Surrogate-model predictions

surrogate HSE06 gives the nearest-neighbour pair of Mn occupying one Ga site and substitutional Sr on the Ga site in wurtzite GaN a E_B (neutral) of 1.14 eV.

estimated HSE06 gives a complex of interstitial iron and interstitial oxygen in ferroelectric orthorhombic HfO2 a binding energy associated with Fe_i(-2) + O_i(-2) → Fe_i–O_i(-4) of 0.22 eV.

ML-estimated HSE06 predicts that substitutional Na on the Ga site with Te substituting for O as its nearest neighbour in monoclinic Ga2O3 has a defect-pair binding energy for Na_Ga(-2) + Te_O(+2) → Na_Ga–Te_O(0) of 2.44 eV.

ML-HSE06 predicts that Cu at an interstitial site directly beside Be on the C sublattice in 3C-SiC has a binding energy (positive if they attract) (Be_C(0) + Cu_i(+1) → Be_C–Cu_i(+1)) of 1.33 eV.

ML-estimated HSE06 gives the Mo_Al-F_i complex in alpha-Al2O3 a fixed-charge binding energy (q = -3) of -0.31 eV.

ML-estimated HSE06 predicts that In on Si's site next to O on Si's site in diamond cubic Si (space group Fd-3m) has a stabilization energy of the pair in In_Si(-1) + O_Si(0) → In_Si–O_Si(-1) of 1.39 eV.

surrogate HSE06 gives the 1NN complex of interstitial Cr with a single Cd atom replacing C in diamond a neutral complex dissociation energy of 6.83 eV.

ML-HSE06 gives K on Zr's site next to Mg on Zr's site in monoclinic ZrO2 (space group P21/c) a charge-conserving binding energy for K_Zr(0) + Mg_Zr(0) → K_Zr–Mg_Zr(0) of 1.65 eV.